Machine-learning estimates, not calculations

Rh(001)/CrB-structured VB(101) stack
functional: ML-predicted r²SCAN+rVV10
remark: this method has passed no lab check, and failed one on pairs that react
work of separation: 5.2 J/m²

Fd-3m ZnAl2O4(110) on F-43m InSb(110)
functional: ML-predicted r²SCAN+rVV10
work of separation: 0.6 J/m²

Nb3S4(10-10) on Co2FeAl(110)
functional: ML-predicted r²SCAN+rVV10
work of separation: 2 J/m²

LaAsTe(001) on RbPrSe2(0001)
functional: ML-predicted r²SCAN+rVV10
work of separation: 0.6 J/m²

ThRh3(100) on SrO(100)
functional: ML-predicted r²SCAN+rVV10
remark: this method failed a lab check: work of separation
work of separation: 1.5 J/m²

LaNi2(111) on HoTe(100)
functional: ML-predicted r²SCAN+rVV10
work of separation: 1.5 J/m²

PdCoO2(0001) on Ti3Se4(10-10)
functional: ML-predicted r²SCAN+rVV10
work of separation: 3 J/m²

LaPt2(100) on Hf(0001)
functional: ML-predicted r²SCAN+rVV10
work of separation: 3.8 J/m²

Ru5Si3(010) on Na2S(111)
functional: ML-predicted r²SCAN+rVV10
remark: this method failed a lab check: work of separation
work of separation: 1 J/m²

FeCo(110) on PbS(110)
functional: ML-predicted r²SCAN+rVV10
remark: this method failed a lab check: work of separation
work of separation: 1.8 J/m²

Fm-3m Al(100) on P63/mmc Co(10-10)
functional: ML-predicted r²SCAN+rVV10
work of separation: 3.6 J/m²

CrB(021) on hexagonal Co(10-10)
functional: ML-predicted r²SCAN+rVV10
work of separation: 5.9 J/m²